A fitted model's guesses for possibly hypothetical materials:

[ML-r2SCAN+U] monoclinic Zn2Se3O8 (C2/c): predicted gap slope with log volume = 1.01 eV
[ML-DFT-r2SCAN] ZrTiV4 (F-43m): Debye temperature = 203 K